Surrogate-model predictions

According to ML-estimated r2SCAN+rVV10, V2GaC(0001) on a SiSe2(010) substrate (remark: this method failed a lab check: work of separation) has a work of separation of 2.7 J/m².

At the ML-estimated r2SCAN+rVV10 level, Nb3Pt(110) on a ZnSnSb2(110) substrate (remark: this method failed a lab check: work of separation) shows a work of separation of 2.8 J/m².

According to ML-estimated r2SCAN+rVV10, PdTe2(0001) on a Nb2Se(001) substrate has a work of separation of 0.8 J/m².

At the ML-estimated r2SCAN+rVV10 level, Nd2O2Te(103) on a SrF2(110) substrate shows a work of separation of 0.8 J/m².

At the ML-estimated r2SCAN+rVV10 level, NbB2(11-20) on a SrO(100) substrate (remark: this method failed a lab check: work of separation) shows a work of separation of 1.2 J/m².

According to ML-estimated r2SCAN+rVV10, Fm-3m Pd(100) on Fm-3m NaBr(100) (remark: this method failed a lab check: work of separation) has a work of separation of 0.7 J/m².

At the ML-estimated r2SCAN+rVV10 level, NbRh3(100) on a SrWO4(001) substrate (remark: this method failed a lab check: work of separation) shows a work of separation of 1.8 J/m².

At the ML-estimated r2SCAN+rVV10 level, NbGa3(101) on an Ag2O(100) substrate (remark: this method failed a lab check: work of separation) shows a work of separation of 3.4 J/m².

According to ML-estimated r2SCAN+rVV10, tetragonal MoO2(001) on a RuSi(100) substrate (remark: this method failed a lab check: work of separation) has a work of separation of 2.6 J/m².

According to ML-estimated r2SCAN+rVV10, Fm-3m ScB12(110) on F-43m ZnS(100) (remark: this method failed a lab check: work of separation) has a work of separation of 1.7 J/m².

According to ML-estimated r2SCAN+rVV10, GeAsSe(001) on a Cu2ZnGeS4(001) substrate has a work of separation of 0.5 J/m².

According to ML-estimated r2SCAN+rVV10, Fm-3m Pd(100) on P63/mmc NiAs(10-11) has a work of separation of 3.3 J/m².